Estimates, from a fitted model

For each compound: ML-estimated bulk modulus B [GPa]; ML-estimated mean atomic volume [Å³]; ML-estimated room-temperature thermal conductivity [W/(cm K)]; ML-estimated polycrystalline shear modulus [GPa]
Sr3V2Co2O11, 110 12.67 0.0262 56
EuBi, 41 34.8 0.0454 20
V0.7Re0.3, 240 13.91 0.63 90
RuSO, 220 12.35 0.134 130
EuGa7Rh2, 100 17.42 0.124 48
Zn0.74Fe0.18Mg0.08Pr0.4Al1.6O4, 180 10.77 0.0347 78
Pd2SeF14, 19 13.64 0.0151 12
Cu3Si, 140 11.92 0.84 61